Machine-learning estimates, not calculations

At the estimated r2SCAN+rVV10 level, Fd-3m ScNi2(111) on Fm-3m Al(111) shows a work of separation of 4.4 J/m².